A fitted model's guesses for real and hypothetical materials (not calculations):

Within ML-r2SCAN meta-GGA, the (101̄4) facet of rhombohedral Ba₃Ge₂Se₆ [R3̄c, rhombohedral] is found to have an E_vac − E_VBM of 4.60 eV.

The (111̄) facet of monoclinic ordered Na₀.₄Li₁.₆O [C2/m, monoclinic] was studied in ML-r2SCAN+rVV10, where its E_vac − E_VBM equals 3.62 eV.

The (112̄0) facet of rhombohedral ordered ZnTe₀.₅S₀.₅ [R3m, rhombohedral] was studied in ML-r2SCAN+rVV10, where its E_vac − E_VBM equals 5.44 eV.

Within ML-r2SCAN+U+rVV10, the (010) facet of monoclinic sodium vanadium oxide Na₂V₄O₁₁ [C2/m, monoclinic] is found to have an E_vac − E_VBM of 7.30 eV.